ML-r2SCAN and HSE06 gives orthorhombic LiO3 (Imm2) an ε_ionic of 4.7.